Formula; Symmetry; System; Theory; Remark; Result
Rb3BP2; C2/c; -; ML-r2SCAN and r2SCAN+rVV10; -; εs 8
film of TaPt₃ on Si (110); -; -; ML-r2SCAN with HSE06 band edges; this method failed a lab check; Schottky barrier to the conduction band 0.6 eV
Mn₅Te₄O₁₂Cl₂; P2₁/c, no. 14; -; ML-r2SCAN+U; -; valence-band hole effective mass 16 m0
Mg27Fe8SnSe36; P-4m2; -; ML-r2SCAN, without spin-orbit coupling, averaged at 300 K, over all directions; -; mean hole effective mass mh* 6 m0
VBaF₆; P1̄, no. 2; -; ML-r2SCAN+U+rVV10; -; ΔHf -3.6 eV/atom
TiLa₂Ga₂O₈; C2/m, no. 12; -; ML-r²SCAN; -; εs 32
junction between BaTiO₃ and Pb₀.₅Ba₀.₅TiO₃, (001) orientation, at the in-plane lattice constant of Ba₀.₅Pb₀.₅HfO₃; -; -; an ML model of a dielectric-dependent hybrid + SOC; this method failed a lab check; ΔEv (BaTiO₃ relative to Ba₀.₅Pb₀.₅TiO₃) -0.3 eV
Zn₂PN₃; Cmc2₁, no. 36; hydrogen in an interstitial position; an ML model of the study of a defect (r2SCAN, against HSE06's band edges); further charges may be stable; mid-gap defect formation energy in the most favourable chemical-potential limit 1.9 eV
Be2Ge9S20; P-42m; temperature: 300; ML-r²SCAN; -; κL (avg., isotopically pure, 300 K, r2SCAN-BTE) 5 W/(m K)
In₃Ca₄Ge; Pmm2, no. 25; -; ML-r²SCAN; -; bulk modulus K 38 GPa
Cr(110) on NiSi(011) (MnP structure); -; -; ML-r2SCAN+rVV10; this method failed a lab check; interface separation energy 3.7 J/m²
YGe₃O₆; Cm, no. 8; -; ML-r²SCAN; -; estimated bandgap energy 3.2 eV
InK₄O₃; P1̄, no. 2; -; ML-r²SCAN; -; ΔHf -1.4 eV/atom
largely disordered Hf₃Pt/a-HfSiO₄ stack, with 7 O/nm² at the interface; -; -; ML-r²SCAN; a learned potential made the glass; unrelaxed W_sep 2.7 J/m²
Ga₃Cd₅Al₂Lu₂Dy₃; R3, no. 146; (011̄2)-oriented surface; ML-RPBE; -; RPBE ΔE_ads(*O) -2.4 eV
GaBiGe₇O₁₈; P1, no. 1; interstitial oxygen; ML-r2SCAN with HSE06 band edges; further charges may be stable; ε(0/-) − Ev 2.3 eV